Estimates, from a fitted model

# ML-estimated enthalpy of formation [eV/atom]; ML-estimated average volume per atom [Å³]; ML-estimated melting temperature [kelvins]; ML-estimated bulk modulus [GPa]
Bi2TeS2 (R3m, No. 160), -0.30 28.2 990 40.0
TaK2F6, -3.30 15.45 948 30.3
MoPb2S5, -0.53 24.5 1115 27.6
Cs6Y21S34I, -2.28 27.8 1892 46.4
GaW, -0.03 15.23 1806 208
Ni2Ge, -0.31 11.61 1310 178
LaSeBr, -2.32 29.6 1474 44.7
CoSb2H6O7, -1.13 10.75 660 32.3
LiSmO2, -3.16 12.99 1987 106
Al2V, -0.24 14.70 1702 121
Sb6I7, -0.22 38.4 582 17.0
Pr25FeO39, -3.61 15.85 2275 133
TlFeO2, -1.31 15.91 1307 66
Tm2MoS6, -1.47 22.0 1545 53
EuSCl (P4/nmm, No. 129), -2.35 23.0 1380 58
CaCu2, -0.13 18.38 981 64